# Properties predicted by machine learning for real and hypothetical materials (not simulated directly)

When Li on Cd's site in CdAlAsSe (R3m) is calculated with an ML model of the study of a defect (r2SCAN+rVV10, against HSE06's band edges, with one trapped carrier's self-interaction removed) (remark: further charges may be stable), the defect's formation energy in mid-gap, under the growth that favours it is 0.50 eV.

When a (102)-oriented AgCd2InSe4 surface (I-42m) (from the bulk band edges) is calculated with ML-r2SCAN+rVV10, the ionization energy is 5.75 eV.

We ran ML-r2SCAN+rVV10 on a (102)-oriented HfSnS3 surface (Pnma) and found that its surface energy is 0.32 J/m2.

We ran ML-r2SCAN+rVV10 on ZnAl2SnAs4 (P2) and found that its hole mass is 0.45 m_e.

We ran ML-r²SCAN on crystalline Ni3Ir in contact with SiO2 (remark: a learned potential made the glass) and found that its unrelaxed work of separation is 0.69 J/m².

When a (0001)-oriented BaLaPt surface (P-3m1) is calculated with an ML model of the study of adsorption in HSE06+D4 (starting from r2SCAN's structures), the adsorption energy of O by HSE06+D4 is -2.08 eV.

We ran ML-r²SCAN on crystalline Mo3Ru on amorphous ZrO2 with 2 O/nm² between them (remark: a learned potential made the glass) and found that its unrelaxed work of separation is 3.04 J/m².

When largely disordered BaTa in contact with ZrO2 is calculated with ML-r²SCAN (remark: a learned potential made the glass), the unrelaxed work of separation is 3.31 J/m².